Machine-learning estimates, not calculations

When the As-Ta pair (As_Hf–Ta_Hf) in baddeleyite-type HfO₂ is calculated with surrogate DFT-HSE06, the binding energy Eb (Fermi level at the host's own trapped hole's level, energy cost of separating the pair) is 0.03 eV.
When Mg on Si's site next to interstitial O in alpha-quartz SiO2 (space group P3221) is calculated with surrogate DFT-HSE06, the binding energy Eb ((Mg_Si-Oᵢ)⁰ formed from Mg_Si⁰ + Oᵢ⁰, energy cost of separating the pair) is 2.5 eV.